Crystal & Symmetry & Functional & Result \\
\hline
Sc2HfCN4 & P2/m, #10 & ML-r2SCAN & elastic stiffness constant C66 108.8 GPa \\
LaAgSn & Imm2, #44 & ML-r2SCAN & elastic anisotropy index Aᵁ 0.261 \\
La2MgSc9Zn10Cd14 & P4/mmm, #123 & ML-r2SCAN & interband part of Im ε(ω) at a photon energy of 1 eV 32.0 \\
Y3BiTe2 & Immm & ML-r2SCAN & cohesive energy 4.63 eV/atom \\
C24H20Br2O2 & P-43m, #215 & ML-r²SCAN+rVV10 shifted to the HSE06 gap & Vd 14.4 \\
Mg(N3)2 & C2, #5 & ML-r2SCAN & electron effective mass me* along the c direction 2.31 m_e \\
Cs2YGaI6 & C2/m, #12 & ML-r²SCAN shifted to the HSE06 gap with spin–orbit coupling & absorption coefficient at 589 nm from direct transitions 0.0 per μm \\
Li3IrO3 & Immm, #71 & ML-r²SCAN+rVV10 shifted to the HSE06 gap & absorption coefficient at 589 nm from direct transitions 0.1 per μm \\